Q: What does ML-r2SCAN with HSE06 band edges give for the ZrIr3/GaN(0001) contact (remark: this method failed a lab check)?
A: The Schottky barrier to the conduction band is 1.29 eV.

Q: What does ML-GGA-PBEsol give for Mo2Pt2Rh5 [C2/m, no. 12]?
A: The B0 is 300 GPa.

Q: What does ML-r²SCAN give for Cu2Hf2La2O [I4/mmm, no. 139]?
A: The G is 38.9 GPa.

Q: What does ML-r²SCAN give for CaY4Ge4Te [Pmmn]?
A: The E_form is -1.10 eV per atom.